calcium thiogallate [Fddd, No. 70], Ni atom occupying a Ga lattice site, at the chemical potential limit most favorable to the defect
functional: ML-r²SCAN with HSE06 band edges
remark: further charges may be stable
energy of defect formation with the Fermi level at the gap centre: 0.64 eV

ordered MoSe<sub>0.5</sub>S<sub>1.5</sub> [P3m1, No. 156], H interstitial, at the chemical potential limit most favorable to the defect
functional: ML-r²SCAN+rVV10 with HSE06 band edges
remark: further charges may be stable
energy of defect formation with the Fermi level at the gap centre: 1.68 eV

Ga2TeS [Pnnm], S vacancy, in the growth that favours it most
functional: ML-r²SCAN+rVV10 with HSE06 band edges
remark: further charges may be stable
energy of defect formation with the Fermi level at the gap centre: 1.48 eV

ordered MgTe<sub>0.75</sub>S<sub>0.25</sub> [Pmn2<sub>1</sub>, No. 31], Co atom occupying a Mg lattice site, at the chemical potential limit most favorable to the defect
functional: ML-r²SCAN+rVV10 with HSE06 band edges
remark: further charges may be stable
energy of defect formation with the Fermi level at the gap centre: 0.62 eV

dysprosia [C2/m, No. 12], Mg atom occupying a Dy lattice site, at the chemical potential limit most favorable to the defect
functional: ML-r²SCAN with HSE06 band edges
remark: further charges may be stable
energy of defect formation with the Fermi level at the gap centre: -0.07 eV

BaCa<sub>2</sub>Si<sub>3</sub>O<sub>9</sub> [P-1, No. 2], Li atom occupying a Ca lattice site, at the chemical potential limit most favorable to the defect
functional: ML-r²SCAN with HSE06 band edges
remark: further charges may be stable
energy of defect formation with the Fermi level at the gap centre: 0.07 eV

yttrium oxytungstate [P2<sub>1</sub>2<sub>1</sub>2<sub>1</sub>, No. 19], N atom occupying an O lattice site, at the chemical potential limit most favorable to the defect
functional: ML-r²SCAN with HSE06 band edges
remark: further charges may be stable
energy of defect formation with the Fermi level at the gap centre: 2.04 eV

In<sub>2</sub>Se<sub>5</sub> [C2/m, No. 12], vanadium atom occupying a Se lattice site
functional: an ML model of the study of a defect (r²SCAN+rVV10, against HSE06's band edges)
remark: further charges may be stable
E<sub>form</sub> (mid-gap Fermi level, growth conditions favoring the defect): 1.94 eV